Estimates, from a fitted model

# ML-estimated C_11 [GPa]
Pt0.83Rh0.17 | 340
Ca₀.₁₂Al₁.₁₈₈Ga₀.₇₉₂Fe₀.₄₇Co₂.₄₃Si₃O₁₂ | 270
V0.29Mn0.71 | 180
ordered K₀.₅Rb₀.₅F | 62
NiPdPb₆ | 77
Sb₁₁B₈In₁₈ | 79
Zr0.6Cd0.4O2 | 280
GdNi₂La₂C | 110
Zr0.85Nb0.15C | 480
TlIn₀.₉₈Al₀.₀₂Se₂ (I4/mcm, #140) | 41
ordered Ba₀.₅Sr₁.₅F₆Sn | 110
NiClF | 110
Ca₃MnMo₂O₉ | 190
Bi7Mo3 | 90
Co3.04Al0.88Ta0.024Y0.056 | 220
F₆FeSr₂ (I4/mmm, #139) | 120
Pr0.85Ce0.15 | 45
Tl₀.₉₆Zn₀.₀₄ | 42
Rb2YAgCl6 | 44
Ti₀.₅₅V₀.₄₅ (Im3̄m, #229) | 150
Ti0.99Co0.01C0.91 | 504
CaN | 110
Ba₅Cd₂Te₇ | 55
Pb₃CoSb₂O₉ | 160